To the reader: each result here is what a machine-learned model estimates the named functional would give, not a calculation or measurement. Some random noise has been added.

With ML-estimated HSE06, the binding energy (energy released when two neutral defects form a neutral pair) for ZrSiO4 with an extra Fe atom between lattice sites sitting right next to the Sn-on-Zr substitution is 0.86 eV.
With ML-estimated r2SCAN, the best-site segregation energy (interface minus semiconductor interior) for C on the Si sublattice at the Au2Ga/Si(001) interface (remark: an idealized interface) is about -0.8 eV.
According to ML-estimated r2SCAN, the segregation energy per atom (most stable interface position minus a position inside the semiconductor) for the Mn interstitial at the buried interface of amorphous TaYO4-covered Si(001) (remark: an idealized interface; a learned potential made the glass) equals about 0.1 eV.
The table lists the ML-estimated r2SCAN segregation energy (dopant energy at the best interface site minus that inside the semiconductor) for the IrGe/SiGe(110) heterointerface hosting the Nb_i defect (remark: an idealized interface) as -2.4 eV.
When an overlayer of Sn(100) on V-ended V2AlC(0001) (211 MAX structure) with 5.2e14 atoms/cm² of N at the buried interface (remark: this method has passed no lab check, and failed one on pairs that react) is treated with ML-estimated r2SCAN+rVV10, the impurity-modified work of separation is 1.7 J/m².
The interfacial segregation energy that ML-estimated r2SCAN assigns to one W atom in an interstitial position at an interface site in the BaSi6 (relaxed from COD 8103027)/Si(001) stack (remark: an idealized interface) is -1.5 eV.
ML-estimated r2SCAN puts the segregation energy per dopant atom for a single Zn interstitial in the interfacial region of Al/SiGe(001) (remark: an idealized interface) at -2.5 eV.
With ML-estimated r2SCAN, the interfacial segregation energy (energy at the preferred interface site, taking the semiconductor interior as zero) for substitutional P at the interface that Si(110) forms with EuSi2 (remark: an idealized interface) is -2.0 eV.
We report the ML-estimated r2SCAN interface segregation energy for the Hf interstitial at the plane of contact between Au (fcc) and Ge(111) (remark: an idealized interface) as -2.5 eV.
Here the binding energy (cost of moving the two defects far apart, all species neutral) for the 1NN complex of O on the S sublattice with Si on the W sublattice in WS2 (P63/mmc) is given by ML-estimated HSE06 as 0.2 eV.
ML-estimated r2SCAN | C substituting for Si in the interfacial region of CoAl/Si(001) (remark: an idealized interface) | bulk-to-interface segregation energy | 0.0 eV
At the ML-estimated HSE06 level, the binding energy (drop in energy from two distant neutral defects to one neutral pair) for H at an interstitial site paired with one Sc atom in place of a host Si atom at nearest-neighbour distance in SiGe, ordered as zinc blende (the real alloy is random) is 2.0 eV.
At the ML-estimated r2SCAN level, the dopant segregation energy (positive if the dopant prefers the semiconductor interior to every interface site) for a single S atom replacing Si at the boundary between Si(111) and a film of HfNi2Si2 (remark: an idealized interface) is -2.1 eV.
For SiGe containing substitutional C on the Si site and the Ag interstitial as nearest neighbours (remark: all defects neutral), the ML-estimated HSE06 binding energy is 0.06 eV.
Property: interface segregation energy (lowest-energy interface site minus semiconductor bulk site); system: Sn at a site normally held by Si at an interface site in the Ca2N/Si(111) stack (remark: an idealized interface); ML-estimated r2SCAN value: -0.3 eV.
With exchange and correlation described by ML-estimated r2SCAN, the segregation energy (minimum dopant energy over interface sites minus its energy within the semiconductor) for the C interstitial at the boundary between Ge(111) and a film of Ru2Si (remark: an idealized interface) is -2.1 eV.
Note that the ML-estimated HSE06 binding energy (neutral pair relative to its separate neutral parts, positive if bound) for interstitial F with the Bi_Ge substitutional defect as its nearest neighbour in Ge is about 1.4 eV.
ML-estimated r2SCAN+rVV10 | Au(111) on SnO2(101) (rutile structure) with a sheet density of 1.8e14 Si atoms per cm² trapped beneath the film (remark: this method failed a lab check: a work of adhesion's change between two substrates) | interfacial work of separation (both surfaces relaxed, impurity retained by the one that binds it more strongly) | 0.5 J/m2
